Machine-learning estimates, not calculations

[surrogate HSE06] monoclinic HfO2 (P21/c), As atom occupying an O site next to Sn replacing a Hf atom (remark: shallow levels aren't counted): transition level above valence band (+5/+3) = 1.63 eV